# Estimates from a network trained on simulations for real and hypothetical materials

Calculations on the MgS0.4375Se0.4375Te0.125/In0.25Al0.75As interface (substrate: InP(001)) with ML-HSE06 + spin-orbit coupling (remark: this method failed a lab check) yield a hole barrier from the first layer into the second of -1.26 eV.
With ML-r2SCAN+rVV10, we obtain for the (001) surface of AuAlGeSe4 [P-1] an ionization energy of 5.91 eV.
Calculations on C17H15ClN2O5 [P-1] with ML-r2SCAN+rVV10 yield a bulk modulus of 14.1 GPa.
Calculations on a neutral V_N center in rhombohedral Cs1 Hf2 N5 Ti1 Zr1 [R3m] (μ_N at the N-rich limit) with ML-r2SCAN yield a formation energy of 3.62 eV.
With ML-r2SCAN+rVV10, we obtain for trigonal sodium barium scandium iodide NaBaScI6 [P-31c] a hole mass of 2.11 m_e.
With ML-r2SCAN with HSE06's shift, we obtain for amorphous Al53Si26Y21 oxynitride with 7% N (remark: a learned potential made the glass; this method failed a lab check) a predicted Tauc gap of 5.62 eV.
With ML-r2SCAN, we obtain for monoclinic intermetallic Sr3Ga4Be2 [C2/m] a plasma frequency of 3.17 eV.
Calculations on the (111) tetragonal titanium molybdenum tungsten nitride Ti9MoW4N10 surface [P4/mmm] with an ML model of the study of adsorption in HSE06+D4 (starting from r2SCAN's structures) yield an adsorption energy of H by HSE06+D4 of -1.04 eV.
Calculations on amorphous Ge51Sb23Te26 with ML-r2SCAN (remark: a learned potential made the glass) yield a static dielectric constant of 31.6.
Calculations on monoclinic ordered GaSe0.25Te0.75 [Pm] with ML-HSE06 yield a predicted band gap of 1.17 eV.
With ML-r2SCAN, we obtain for the (201) tetragonal intermetallic Zr5Ni4 surface [P41212] a surface energy of 1.94 J/m2.
With ML-r2SCAN+rVV10, we obtain for the (10-10) surface of Ti6FeS2 [P-62m] a surface energy of 1.79 J/m2.